Neural-network predictions for real and hypothetical materials (not simulated directly):

ML-r2SCAN+rVV10 run on Ta₁₇.₉Nb₈.₄Hf₂.₆O₇₁.₁ glass (remark: a learned potential made the glass) finished: E_form = -3.02 eV atom⁻¹
ML-r2SCAN+U and HSE06 run on MnSeO₃·2H₂O [P2₁/c, #14] finished: ε(0) = 6.7